Learned estimates of DFT results for real and hypothetical materials (not first-principles results).

Compound; Symmetry; Case; Theory; Remark; Transition level above valence band (0/-1) [eV]
ordered ZnSn0.5Ge0.5Sb2; I-4, #82; antimony-on-zinc antisite; ML-DD-RSH-CAM; further charges may be stable; 0.61
BaY2Te4; Pnma, #62; oxygen incorporated on the tellurium sublattice; ML-r2SCAN with HSE06 band edges; further charges may be stable; 1.75
AgInSnTe4; I-4, #82; magnesium incorporated on the indium sublattice; ML-r2SCAN+rVV10 with HSE06 band edges; further charges may be stable; 0.02
CaSi7N10; Pc, #7; carbon incorporated on the nitrogen sublattice; ML-hybrid DFT (HSE06); further charges may be stable; 1.87
SrGe2P2; P42mc, #105; oxygen incorporated on the phosphorus sublattice; ML-hybrid DFT (HSE06); further charges may be stable; 0.75
Al2CrSi12Mo2I4; P1, #1; oxygen incorporated on the iodine sublattice; ML-r2SCAN with HSE06 band edges; further charges may be stable; 0.44
LaZnAsO; P4/nmm, #129; gold incorporated on the lanthanum sublattice; ML-r2SCAN with HSE06 band edges; further charges may be stable; 0.06
CsScCl2F2; P4/mmm; Cl vacancy; ML-hybrid DFT (HSE06); further charges may be stable; 5.96
Rb2AgSbS4; Pnn2, #34; vacancy on the silver sublattice; ML-r2SCAN+rVV10 with HSE06 band edges; further charges may be stable; 0.44
Mg2HfO4; C2/m, #12; cobalt incorporated on the magnesium sublattice; ML-hybrid DFT (HSE06); further charges may be stable; 4.77
Ca2Al2Hf2O9; Pbcn, #60; palladium incorporated on the calcium sublattice; ML-r2SCAN with HSE06 band edges; further charges may be stable; 4.15
Al2SiSe; I-42d, #122; silicon-on-selenium antisite; ML-r2SCAN with HSE06 band edges; further charges may be stable; 0.43
Au2O(SeO3)2; Pba2, #32; nitrogen incorporated on the oxygen sublattice; ML-DD-RSH-CAM; further charges may be stable; 2.69
Sr9Cu2Zn4O14; C2/m, #12; lithium incorporated on the zinc sublattice; ML-r2SCAN with HSE06 band edges; further charges may be stable; 0.95
ZrS3; Cmcm; B on S's site; ML-r2SCAN+rVV10 with HSE06 band edges; further charges may be stable; 1.26
HgGa4Sb4Te; R3m, #160; magnesium incorporated on the gallium sublattice; ML-hybrid DFT (HSE06); further charges may be stable; 0.01